- Cs2Zn7Ag2HgS10 (P-1), (102)-oriented surface: ML-r2SCAN+rVV10 surface energy γ 0.47 J m-2